Surrogate-model predictions for materials that may not exist.

Within an ML model of a learned potential, amorphous La₁₉.₉Si₁₄.₅Sr₇O₄₃.₉N₁₄.₆ is found to have a mass density of 4.96 g/cm3.
Ca₃Ni₄Ga₂ (C2/m) was studied in ML-r2SCAN, where its intraband plasma frequency equals 3.93 eV.